Calculated results with some random noise added

approximate HSE06 run on HfO2 [Pca21], Au migration by the interstitial mechanism, polar orthorhombic, charge -1 (remark: In r2SCAN a form with the displaced host atom further from the guest, or the host further rearranged, lies up to 0.1 eV below the lowest compact form) finished: E_m along [0 0 1] = 1 eV